monoclinic Hf$_{6}$N$_{5}$ (C2/m), nitrogen interstitial migration, path: the easiest by ML-r2SCAN on a learned potential's paths => migration barrier 1.68 eV
CaNi2Fe(PO4)3 (Imma), Ca migration by the vacancy mechanism, charge: 2, path: the easiest by ML-r2SCAN+U on a learned potential's paths => migration barrier 0.88 eV